Estimates, from a fitted model

# ML-estimated coefficient of thermal expansion [10⁻⁶/K]; ML-estimated bulk modulus [GPa]
AlLiS6Si2 11, 36.0
PtZr3 9, 133
Br3HgTl 33, 17.1
CeN2 (I4/mmm) 11, 173
Ag14Cs5Se10 29, 31.6
Ga0.3Bi0.7N5O14 24, 19.2
BO4V 15, 34.4
PS3 22, 9.8
Cu4F15K3Zr 18, 37.6
Co3F10Na3 19, 70
In6SnTe10 13, 25.1
Ca3Co2Ni3O26Pd9 10, 107
Be2N3Nb 7.1, 205
LuZrAl2Co4Si3 9, 160
Be3P2 9, 98
Rb4SI2O4 35, 17.9
NiO3Sr2 13, 111
Sr2LuTaSe6 13, 54
ClF 43, 7.7
FeP3PdO11 9, 63
RbNiH3 27, 28.1
YI2.8Br0.2O9 24, 42.5
Co2Nd2O13Ti2Y2 10, 176
XeBr2 45, 8.9
C2GeZr3 7.5, 177
Re2Ge2PbO8 8, 54
GaLi4P3S9Se2 16, 28.3
K2NO6V 35, 22.6
Cs2Se 35, 13.8
Bi2O6Se 11, 95
HfO8Te2 (P213) 0.6, 105
Ga136As24 (Fd-3m) 15, 55